{"compound": "non-crystalline Al0.63Zr0.28Hf0.09O1.69", "method": "ML-r²SCAN+rVV10", "remark": "a learned potential made the glass", "Young's modulus [GPa]": 150}
{"compound": "non-crystalline Se0.65Ge0.25Ga0.1", "method": "ML-r²SCAN+rVV10", "remark": "a learned potential made the glass", "Young's modulus [GPa]": 20}
{"compound": "amorphous Mo92Nb8 oxide", "method": "ML-r²SCAN+rVV10", "remark": "a learned potential made the glass", "Young's modulus [GPa]": 42}
{"compound": "non-crystalline aluminum lanthanum barium oxynitride (Al0.71La0.15Ba0.14O1.094N0.224)", "method": "ML-r²SCAN+rVV10", "remark": "a learned potential made the glass", "Young's modulus [GPa]": 104}
{"compound": "amorphous Te58Lu42 oxide", "method": "ML-r²SCAN+rVV10", "remark": "a learned potential made the glass", "Young's modulus [GPa]": 57}
{"compound": "non-crystalline boron silicon oxynitride (B0.58Si0.42O1.561N0.1)", "method": "ML-r²SCAN+rVV10", "remark": "a learned potential made the glass", "Young's modulus [GPa]": 41}
{"compound": "amorphous La35Si45Ti20", "method": "ML-r2SCAN meta-GGA", "remark": "a learned potential made the glass; the modulus is about 15% above a fully relaxed glass's", "Young's modulus [GPa]": 75}
{"compound": "non-crystalline Zr0.52Pb0.27Si0.13Hf0.08O1.73", "method": "ML-r²SCAN+rVV10", "remark": "a learned potential made the glass", "Young's modulus [GPa]": 80}